formula; space group; case; functional; remark; result
Pb(111)/Mo-terminated MoC(0001) (tungsten carbide type) interface; -; -; ML-r2SCAN+rVV10; this method failed a lab check; W_sep 2.41 J/m²
GeFTe; P213; (111) surface; ML-RPBE; -; RPBE-calculated hydrogen adsorption energy ΔE_H* 0.10 eV